Machine-learning estimates, not calculations

crystal & method & remark & ideal work of separation [J/m^2] \\
\hline
Fm$\bar{3}$m MgS (100) deposited on P2/c YTaO$_{4}$ (001) & surrogate r2SCAN+rVV10 & - & 1.5 \\
La (001) on top of LaAlO$_{3}$ (10$\bar{1}$0) (rhombohedral perovskite structure) & surrogate r2SCAN+rVV10 & this method failed a lab check: a work of adhesion's change between two substrates & 1.3 \\